Estimates, from a fitted model

For each compound: ML-estimated optical dielectric constant; ML-estimated linear thermal expansivity [10⁻⁶ K⁻¹]; ML-estimated dielectric constant
barium nitride (Ba3N2) = 8.1, 16, 35
CaZn3Ti4O12 = 5.4, 10, 130
scandium chromium nitride ScCrN3 = 9.6, 8, 21
beryllium copper fluoride Be0.97Cu0.03F2 (P3_121, no. 152) = 1.66, 18, 3.9
HgSb2O4 = 4.77, 13, 12
arsenic pentaselenide (As2Se5) = 8.3, 25, 12
Tl2Se2S7 = 6.3, 25, 13
tantalum tribromide (TaBr3) = 6.1, 22, 6.6
VH5 = 4.98, 26, 7.8
CaLa2Cl2O11 = 2.96, 20, 9
lead magnesium niobium oxide Pb1.83Mg0.43Nb1.57O6.39 = 5.7, 7.6, 90
Ho2Tl2Ag2Se3S4 = 8.0, 13, 20
sulfur hexachloride (SCl6) = 3.50, 37, 4.5
zirconium holmium oxide Zr2Ho2O7 = 4.20, 9, 34
osmium tetrabromide (OsBr4) = 6.2, 29, 5.8
Br15Cl5Ta4 = 4.24, 33, 6.3
magnesium bromide MgBr = 4.42, 34, 10
Ba2Mg2Co12O22 = 5.5, 10, 11
yttrium niobium iridium oxide YNb2IrO8 = 5.8, 6.5, 19
barium ytterbium cobalt sulfide BaYb3Co4S11 = 9.4, 12, 17
Na3S2F11 = 1.95, 35, 5.3
cobalt aluminum oxide Co2.57Al0.43O4 = 6.3, 9, 11
tungsten tetrachloride (WCl4) = 4.58, 22, 5.1
Li0.8Cu0.2NbGeO5 = 3.79, 7.9, 16
yttrium aluminum fluoride Y2AlF9 = 2.05, 6.5, 6.6
europium aluminum zinc antimonide EuAlZn2Sb3 = 14.3, 13, 20
scandium nickel oxide Sc2NiO4 = 4.07, 8, 13
Fe6KO24P7 (P2_1/m, no. 11) = 2.87, 10, 8
F5Sb = 2.03, 26, 4.9
Al0.6In0.4N = 4.86, 4.4, 10
Ho3TeO7 = 3.86, 9, 17
Y2Mn3P2O11 = 3.25, 9, 12